Q: What does ML-r2SCAN give for the (001) facet of Sr₂CrN₃ (Cmcm)?
A: The work function is 2.7 eV.

Task: estimate the ML-DD-RSH-CAM result for antisite In on the U sublattice in In₆UO₁₂ (R3̄) (remark: further charges may be stable).
Answer: transition level above valence band (+1/0) 2.0 eV